Calculated results with some random noise added

We ran approximate HSE06 hybrid DFT on Sc on Hf's site next to Si on Hf's site in monoclinic HfO2 in P21/c and found that its transition level below conduction band (0/-1) is 4.76 eV.
When C at the O position (CO) in α-quartz silicon(IV) oxide is calculated with approximate HSE06 hybrid DFT, the transition level below conduction band (-1/-2) is 2.35 eV.
We ran approximate HSE06 hybrid DFT on the complex formed by F at the O position and a vacant La site (FO–VLa) in rhombohedral lanthanum aluminium oxide and found that its transition level below conduction band (0/-1) is 4.66 eV.
When the complex formed by Al at the Ga position and the F interstitial (Al$_{Ga}$–F$_{i}$) in indium gallium zinc oxide in P2/m, No. 10 (an ordered alloy) is calculated with approximate HSE06 hybrid DFT (remark: Al_Ga–F_i(+1) can rearrange into a lower defect; Al_Ga–F_i can rearrange into a lower defect), the transition level below conduction band (+1/0) is 2.48 eV.
When a vacant Zn site (VZn) in zinc telluride in F$\bar{4}$3m, No. 216 is calculated with approximate HSE06 hybrid DFT, the transition level below conduction band (-1/-2) is 1.7 eV.
When the complex formed by Y at the Al position and Zn at the Al position (YAl–ZnAl) in α-aluminum(III) oxide in R$\bar{3}$c, No. 167 is calculated with approximate HSE06 hybrid DFT, the transition level below conduction band (+2/+1) is 7.27 eV.
When the complex formed by O at the S position and the H interstitial (O$_{S}$–H$_{i}$) in molybdenite (moly disulfide) in P6$_3$/mmc, No. 194 is calculated with approximate HSE06 hybrid DFT, the transition level below conduction band (+1/0) is 0.33 eV.
When the complex formed by Ge at the Y position and N at the O position (GeY–NO) in cubic yttrium sesquioxide is calculated with approximate HSE06 hybrid DFT, the transition level below conduction band (0/-2) is 1.78 eV.
When Ca on Zr's site next to Ge on Zr's site in monoclinic ZrO2 in P21/c is calculated with approximate HSE06 hybrid DFT (remark: the host may rearrange around Ca_Zr–Ge_Zr(0)), the transition level below conduction band (0/-2) is 3.91 eV.
We ran approximate HSE06 hybrid DFT on the complex formed by N at the O position and Si at the Ga position (NO–SiGa) in beta-gallium sesquioxide (remark: N_O–Si_Ga(+5) is lower with its parts further apart; N_O–Si_Ga(+5) has rearranged away from the named sites; the host may rearrange around N_O–Si_Ga(+5); N_O–Si_Ga(+5) may not be converged) and found that its transition level below conduction band (+5/+2) is 3.67 eV.
We ran approximate HSE06 hybrid DFT on a vacant B site (VB) in c-boron nitride and found that its transition level below conduction band (0/-1) is 3.43 eV.
We ran approximate HSE06 hybrid DFT on the complex formed by a vacant Ga site and the F interstitial (Va$_{Ga}$–F$_{i}$) in hexagonal gallium mononitride (remark: v_Ga–F_i can rearrange into a lower defect) and found that its transition level below conduction band (-1/-2) is 1.45 eV.